Crystal	Symmetry	Case	Method	Median speed (heat carriers) [km/s]
HgMnIn4S8	Cm	at 300 K	ML-r2SCAN+rVV10	1.73